These calculated values have been blurred a little, so none is exact

approximate HSE06 predicts that the complex formed by a La substitutional on Hf and a W substitutional on Hf in m-HfO$_{2}$ has a (0/−) defect level above the top of the valence band of 3.74 eV.
approximate HSE06 gives the complex formed by a F substitutional on O and a N substitutional on O in alpha-Al$_{2}$O$_{3}$ (#167) (remark: F_O–N_O(+4) may not be converged; the host may rearrange around F_O–N_O(+4)) a (4+/3+) defect level above the top of the valence band of 0.44 eV.